Machine-learning estimates, not calculations

estimated HSE06 run on BAs (F-43m), interstitial Pt atom [+1], zinc-blende finished: migration barrier = 1.28 eV
surrogate r2SCAN run on zircon, ZrSiO4, Zn interstitial in charge state 0 finished: migration enthalpy = 0.35 eV
ML-estimated r2SCAN run on ZnO (P63mc), In migration by the interstitial mechanism, wurtzite, charge +1 finished: rate-limiting migration barrier = 0.87 eV
ML-predicted HSE06 run on Si (Fd-3m), interstitial chromium diffusion, diamond-cubic, charge +1 finished: migration barrier = 0.73 eV
ML-HSE06 run on MgO (Fm-3m), Br_O–V_O pair in charge state +1, rock-salt finished: rate-limiting migration barrier = 4.76 eV
estimated r2SCAN run on CdTe (F-43m), In migration by the interstitial mechanism, zinc-blende, charge +1 finished: migration enthalpy = 0.9 eV
ML-estimated r2SCAN run on SiC, vacancy-mediated La_Si (V_Si partner) in charge state +3, 4H finished: diffusion barrier = 5.19 eV
estimated r2SCAN run on WSe2, diffusing I interstitials in the +1 charge state, bulk 2H finished: diffusion barrier = 1.05 eV